# ML estimates for real and hypothetical materials (not first-principles results)

With ML-r2SCAN, we obtain for Ca<sub>2</sub>YbAlO<sub>6</sub> (No. 15) an effective mass of holes of 4.7 m_0.
Calculations on HfTeS in bilayer form with ML-r²SCAN+rVV10 (remark: this method failed a lab check) yield a work of separation W<sub>sep</sub> of 0.278 J/m^2.
Calculations on Fe<sub>2</sub>Cu<sub>2</sub>Al<sub>3</sub> (No. 65) with ML-r2SCAN yield a plasma frequency of 3.43 eV.
With ML-r2SCAN, we obtain for the CaMgSn<sub>2</sub>O<sub>6</sub> (010) surface (No. 15) a γ<sub>surf</sub> of 0.97 J/m^2.
Calculations on Tl(0001) on Ta3N5(011) (pseudobrookite structure) with ML-r²SCAN+rVV10 with HSE06 band edges yield an n-SBH of 0.00 eV.
Calculations on GaSB<sub>2</sub> (No. 62) with ML-r2SCAN yield a bulk modulus B<sub>0</sub> of 89 GPa.
With ML-r²SCAN with HSE06 band edges, we obtain for a lithium substitutional on gallium (Li<sub>Ga</sub>) in GaN (No. 186) (remark: further charges may be stable) a (-/0) charge transition level above the VBM of 0.63 eV.
With ML-HSE06 + spin-orbit coupling, we obtain for the In<sub>0.5</sub>Ga<sub>0.5</sub>P/In<sub>0.5</sub>Al<sub>0.5</sub>As<sub>0.8125</sub>P<sub>0.1875</sub> interface grown on InAs(001) (remark: this method failed a lab check) a conduction band discontinuity ΔE<sub>c</sub> (positive if higher in In<sub>0.5</sub>Al<sub>0.5</sub>As<sub>0.8125</sub>P<sub>0.1875</sub>) of 0.20 eV.